compound, symmetry, functional, result
Be3Cd4Ge3O12Se, "P-1, #2", ML-HSE06, electronic part of the relative permittivity (εel) 3.45
BaF12S2Sr, "C2, #5", ML-HSE06, electronic part of the relative permittivity (εel) 2.20
Ir2S4Sr, "Fd-3m, #227", ML-r2SCAN, electronic part of the relative permittivity at the r²SCAN level 8.9
Ho2Te3 (holmium(III) telluride), "Fddd, #70", ML-r²SCAN and r²SCAN+rVV10, electronic part of the relative permittivity (εel) 8.3
AgLi3PbO4, P-1, ML-HSE06, electronic part of the relative permittivity (εel) 4.30
GdMnNaO6Ti, "Pc, #7", ML-HSE06, electronic part of the relative permittivity (εel) 5.73
Be2O12PtSr2Ti3, "C2/c, #15", ML-HSE06, electronic part of the relative permittivity (εel) 4.45
GeNaS2, "P-1, #2", ML-r2SCAN, electronic part of the relative permittivity (εel) 4.60
GeTeS, Cc, ML-r2SCAN, electronic part of the relative permittivity at the r²SCAN level 7.51
In2PdPt2S8, "P1, #1", ML-HSE06, electronic part of the relative permittivity (εel) 9.1
AgBaFS, "P4/nmm, #129", ML-r²SCAN and r²SCAN+rVV10, electronic part of the relative permittivity (εel) 4.74
CeCs2F6Li, "Fm-3m, #225", ML-HSE06, electronic part of the relative permittivity (εel) 2.27
ordered Sr0.25Ca0.75Se, "R-3m, #166", ML-r2SCAN, electronic part of the relative permittivity (εel) 4.96
O7WZr2, "P21, #4", ML-HSE06, electronic part of the relative permittivity (εel) 4.47
Ag2MgS4Sn, "P21/c, #14", ML-r²SCAN and r²SCAN+rVV10, electronic part of the relative permittivity (εel) 5.76
CaO6P2Rb2, "R-3m, #166", ML-HSE06, electronic part of the relative permittivity (εel) 2.63
ClNd3O12Si3Sr2, "P63/m, #176", ML-r2SCAN, electronic part of the relative permittivity at the r²SCAN level 3.31
Al2BCuS7Si, "P63, #173", ML-r²SCAN and r²SCAN+rVV10, electronic part of the relative permittivity (εel) 5.59
Cl3La3O6W, "P63/m, #176", ML-r2SCAN, electronic part of the relative permittivity (εel) 4.40
AgAlMgSe3, "Cm, #8", ML-r²SCAN and r²SCAN+rVV10, electronic part of the relative permittivity (εel) 5.45
Y2GaAlO6, P21/c, ML-r2SCAN, electronic part of the relative permittivity (εel) 4.01
ordered Al2Se1.5S1.5, "I41md, #109", ML-HSE06, electronic part of the relative permittivity (εel) 4.45
Au2LuScSe4, "P21/c, #14", ML-r2SCAN, electronic part of the relative permittivity (εel) 8.6
K3DyNb2O8, P-3m1, ML-r2SCAN, electronic part of the relative permittivity (εel) 3.04
I4OPr2, "C2/c, #15", ML-r2SCAN, electronic part of the relative permittivity (εel) 4.81
C10H9CuN3O6PV, P-1, "ML-HSE06, on the structure from r²SCAN", ion-clamped dielectric constant from the HSE06 hybrid functional 3.04
LiO6Pr2Ta, "P21/c, #14", ML-r²SCAN and HSE06, electronic part of the relative permittivity (εel) 4.08
BiNa3O3, "P213, #198", ML-HSE06, electronic part of the relative permittivity (εel) 3.22
SrNd2Ga2As16O48, P-1, ML-HSE06, electronic part of the relative permittivity (εel) 3.22
GaO3Rh, "R-3, #148", ML-r2SCAN, electronic part of the relative permittivity (εel) 6.84
RbCu2TaTe4, Ama2, ML-r2SCAN, electronic part of the relative permittivity (εel) 6.74
zinc-blende boron antimonide, -, "ML-HSE06, on the structure from r²SCAN+rVV10", ion-clamped dielectric constant from the HSE06 hybrid functional 10.5